Machine-learning estimates, not calculations

{"compound": "body-centered cubic Na (100)/tetragonal MnPd (110) junction", "method": "estimated r2SCAN+rVV10", "work of separation [J/m²]": 1.4}
{"compound": "P21/m TaSe3(001) on Fm-3m Na2O(111)", "method": "estimated r2SCAN+rVV10", "remark": "this method failed a lab check: work of separation", "work of separation [J/m²]": 0.5}
{"compound": "tetragonal HfSiS (001)/orthorhombic CaTiO3 (010) junction", "method": "estimated r2SCAN+rVV10", "remark": "this method failed a lab check: work of separation", "work of separation [J/m²]": 0.5}
{"compound": "rhombohedral Sb (0001)/tetragonal MoSi2 (001) junction", "method": "estimated r2SCAN+rVV10", "work of separation [J/m²]": 1}
{"compound": "Pm-3m TiRe(110) on F-43m ThNiSn(110)", "method": "estimated r2SCAN+rVV10", "remark": "this method failed a lab check: work of separation", "work of separation [J/m²]": 3.4}
{"compound": "fcc Cu (100)/orthorhombic MgTe2O5 (001) junction", "method": "estimated r2SCAN+rVV10", "remark": "this method failed a lab check: work of separation", "work of separation [J/m²]": 0.6}
{"compound": "tetragonal FePt (100)/tetragonal Nb4N5 (001) junction", "method": "estimated r2SCAN+rVV10", "work of separation [J/m²]": 2.8}
{"compound": "Fdd2 Ag2O3(010) on Pm-3m K3AuO(110)", "method": "estimated r2SCAN+rVV10", "work of separation [J/m²]": 1.5}
{"compound": "P63/mmc MnBi(10-10) on Pm-3m LaPd3(111)", "method": "estimated r2SCAN+rVV10", "work of separation [J/m²]": 1.6}
{"compound": "marcasite-type OsSb2 (010)/hexagonal SrAgP (10-10) junction", "method": "estimated r2SCAN+rVV10", "work of separation [J/m²]": 0.8}
{"compound": "face-centered cubic Rh (100)/3C-Ag (100) junction", "method": "estimated r2SCAN+rVV10", "work of separation [J/m²]": 3}
{"compound": "hexagonal Sc5Si3 (0001)/body-centered cubic W (110) junction", "method": "estimated r2SCAN+rVV10", "work of separation [J/m²]": 4.1}